Estimates, from a fitted model

# ML-estimated enthalpy of formation ΔH_f [eV per atom]
IrLu2O6 = -2.46
Fe4P2.35Sb0.3 = -0.41
HfAl0.59Zn2.41 = -0.35
BiF7KY = -3.29
BaCe2TiMn4O15 = -2.74
CsDyO2 = -2.98
Li2O3Se = -1.77
Ga2Ir2Ni3Y2Zr = -0.71
InPt = -0.55
Si2Au = -0.03
Cl4KO2Re = -1.33
BiBr3H12O6 = -0.94
Al2ClMg = -0.73
Gd5Cs3Mn = 0.02
CsRbMoV2O9 = -2.32
Na3W2Br3Cl12 = -1.21